Properties predicted by machine learning for possibly hypothetical materials.

Zr5Ge4 (space group Pnma) | ML-r2SCAN | cohesion energy calculated with SO coupling: 5.72 eV atom⁻¹
NY2Cu2Ga2 (space group R-3m) | ML-r2SCAN | worst-axis ρ_0λ: 24.7 ×10⁻¹⁶ Ω m²